Machine-learning estimates, not calculations

## monoclinic HfO2 (P21/c), B on Hf's site next to B on Hf's site
surrogate DFT-HSE06 results
remark: shallow levels aren't counted
transition level above valence band (-2/-4): 5.19 eV